Rough figures, taken from calculations and perturbed at random

Formula	Symmetry	Case	Method	Remark	Result
theta-Al2O3	C2/m	Mg on Al's site next to a vacancy of Al	approximate HSE	Mg_Al–v_Al(-3) may not be converged; Mg_Al–v_Al(-4) may not be converged; Mg_Al–v_Al can rearrange into a lower defect	(4-/3-) level relative to the valence band maximum 2.86 eV
monoclinic HfO2	-	N_i-Sn_Hf	approximate HSE	N_i(-3) can rearrange into a lower defect; the host may rearrange around N_i(-3); N_i can rearrange into a lower defect	binding energy E_b (Sn_Hf^{0} + N_i^{3-} ⇌ (Sn_Hf-N_i)^{3-}, isolated defects minus complex) 0.58 eV